Surrogate-model predictions

Y substituting for Zr immediately neighbouring one Fe atom in place of a host Zr atom in monoclinic ZrO2 was studied in ML-predicted HSE06, where its binding energy of the complex formed via Fe_Zr(+1) + Y_Zr(+1) → Fe_Zr–Y_Zr(+2) equals 0.39 eV.
The nearest-neighbour pair of one O atom in an interstitial position and the Cu interstitial in monoclinic HfO2 was studied in surrogate HSE06, where its binding energy (attraction positive) for Cu_i(-1) + O_i(-2) → Cu_i–O_i(-3) equals 0.13 eV.
Sn on the Ga sublattice and a single Cu interstitial on neighbouring sites in wurtzite GaN was studied in ML-estimated HSE06, where its binding energy (positive if they attract) (Sn_Ga(+1) + Cu_i(+1) → Sn_Ga–Cu_i(+2)) equals -0.42 eV.
La on Mo's site next to N on S's site in 2H-MoS2 was studied in ML-estimated HSE06, where its binding energy (Fermi level at the conduction band's bottom) equals -0.03 eV.
Within estimated HSE06, a nearest-neighbor pair of the silicon vacancy and lithium at a silicon site in β-Si3N4 is found to have a binding energy (attraction positive) for Li_Si(-3) + v_Si(-4) → Li_Si–v_Si(-7) of -3.28 eV.
Within ML-HSE06, Pd on the Si site paired with a Li interstitial in silicon is found to have a binding energy associated with Pd_Si(-1) + Li_i(+1) + e⁻ → Pd_Si–Li_i(-1) of 0.9 eV.
Substitutional Cd on the Hf site in the first coordination shell of substitutional Sc on the Hf site in Hf0.5Zr0.5O2 in hafnia's polar orthorhombic form, with Hf and Zr in alternate (001) planes was studied in ML-HSE06, where its binding energy associated with Cd_Hf(-2) + Sc_Hf(-1) → Cd_Hf–Sc_Hf(-3) equals -0.24 eV.
Fe on Al's site next to S on O's site in alpha-Al2O3 was studied in ML-predicted HSE06, where its reaction energy gain for Fe_Al(0) + S_O(0) → Fe_Al–S_O(0) equals 0.61 eV.
Within ML-predicted HSE06, an extra H atom between lattice sites and a single Co interstitial side by side in diamond is found to have a neutral binding energy of 2.79 eV.
A Fe_i interstitial beside the S vacancy in 2H-WS2 (space group P63/mmc) was studied in estimated HSE06, where its binding energy of the complex formed via v_S(-1) + Fe_i(0) → v_S–Fe_i(-1) equals 1.55 eV.
Within ML-HSE06, Mn at a site normally held by Al and C substituting for N side by side in wurtzite AlN (space group P63mc) is found to have a binding energy with pair and constituents neutral of 1.32 eV.
Substitutional Y on the Si site in the first coordination shell of substitutional Y on the Si site in α-quartz SiO2 (space group P3221) was studied in ML-predicted HSE06, where its binding energy for Y_Si(-1) + Y_Si(0) → Y_Si–Y_Si(-1) equals 0.89 eV.
Substitutional K on the Ge sublattice next to interstitial N in germanium was studied in ML-estimated HSE06, where its binding energy (attraction positive) for K_Ge(-1) + N_i(-1) → K_Ge–N_i(-2) equals 1.22 eV.
Ni at an interstitial site with a single Cu atom replacing In as its nearest neighbour in c-In2O3 was studied in ML-estimated HSE06, where its binding energy (positive if they attract) (Cu_In(0) + Ni_i(+2) → Cu_In–Ni_i(+2)) equals 0.83 eV.
The nearest-neighbour configuration of substitutional Fe on the Zn site and one Re atom in place of a host Zn atom in wurtzite ZnO was studied in ML-predicted HSE06, where its binding energy when E_F lies at mid-gap equals -0.3 eV.